ML estimates for known or invented materials (not calculations)

According to ML-r²SCAN with hybrid band edges, amorphous P0.9Al0.1O2.4 on 4H-SiC (remark: a learned potential made the glass; this method failed a lab check) has a conduction band discontinuity (barrier for electrons) of 4.5 eV.
According to ML-DFT-r2SCAN, amorphous Sn59Ge23Ni18 oxide (remark: a learned potential made the glass) has a DC dielectric constant of 13.
According to ML-DFT-r2SCAN, Y19.1Si12.7Al5.6O62.5 glass (remark: a learned potential made the glass) has a DC dielectric constant of 12.
According to ML-r²SCAN+rVV10, a rhodium(001)/nickel germanide (011) stack (remark: this method failed a lab check) has an ideal work of separation (W_sep) of 3.8 J m-2.
At the ML-r²SCAN+rVV10 level, F-43m GaP(110) on Fd-3m CoAl2O4(100) (remark: this method failed a lab check) shows a separation work of 1.8 J m-2.
At the ML-DFT-r2SCAN level, a neutral Ge vacancy in Ca3Ge2 (P4/mbm) (Ge-rich) shows a defect formation energy of 1.9 eV.
According to ML-r²SCAN+rVV10 with HSE06 band edges, 1L molybdenum diselenide contacted by vanadium(110) (remark: this method failed a lab check) has a Schottky barrier Φn of 0.8 eV.
According to ML-DFT-PBEsol, Pt4BeGe2Si (P21) has a shear modulus μ of 65 GPa.
At the ML-r²SCAN+rVV10 level, As1 Bi22 Ge1 In24 (P4mm, no. 99) shows a formation energy of 0.0 eV atom⁻¹.
According to ML-r²SCAN+rVV10, La4GaAs (C2/m) has an unscreened plasma frequency of 2.3 eV.
According to ML-r²SCAN+rVV10 with HSE06 band edges, a gold(001)/zinc tungstate (010) stack has a Schottky barrier Φn of 1.2 eV.
At the ML-r²SCAN+rVV10 level, bilayer RbSTe3 (remark: this method failed a lab check) shows an interfacial work of separation of 0.32 J m-2.
According to ML-DFT-r2SCAN, F1 O4 Pb1 V1 (P2_1/c, no. 14) (for T = 300 K) has a monoisotopic lattice thermal conductivity of 1.4 W/mK.
At the ML-DFT-r2SCAN level, a film of Al3Sr on amorphous zirconia (remark: a learned potential made the glass) shows a work of separation with slabs frozen at the interface geometry of 2.0 J m-2.
At the ML-DFT-r2SCAN level, La4Ti5InSeS10 (P3m1) shows an estimated bandgap of 0.0 eV.
According to ML-r²SCAN+rVV10, 1L tin disulfide contacted by cobalt disilicide (110) has an unrelaxed interfacial cleavage energy of 4.1 J m-2.
At the ML-DFT-r2SCAN level, the (10-12) face of Ge1 Te1 Ti2 (P6_3/mmc, no. 194) shows a vacuum work function of 3.5 eV.
According to ML-DFT-r2SCAN, Gd1 Mo2 Na1 O8 (P4_2/mnm, no. 136) has a Tr(κL)/3 of the isotopically pure material at room temperature (BTE, r2SCAN functional) of 1.5 W/mK.
At the ML-DFT-r2SCAN level, H2 O6 Se1 Sr2 (C2/m, no. 12) shows a total (electronic + ionic) dielectric constant of 9.
At the ML-DFT-HSE06 level, Pr replacing La in La1 Se3 Y1 (C2/m, no. 12) (remark: further charges may be stable; 4f levels left out) shows a trap level Et − Ev (-/0) of 2.0 eV.
According to ML-r²SCAN+rVV10 and HSE06, C2H12GaN2O11P3 (Cc, no. 9) has an ion-clamped dielectric constant of 2.5.
According to ML-DFT-r2SCAN, Mg1 Mn1 N2 (R-3m, no. 166) has an average electron effective mass of 1.3 m0.
At the ML-r²SCAN+rVV10 with HSE06 band edges level, an antimony(0001)/calcium tungstate (112) stack shows a Schottky barrier Φn of 1.4 eV.
At the ML-r²SCAN on a learned potential's paths level, interstitial Be (Be(i)) diffusion in Be3 Mo1 N4 (Pmn2_1, no. 31) (ion charge: 2, path: the easiest) shows a migration barrier Em of 0.8 eV.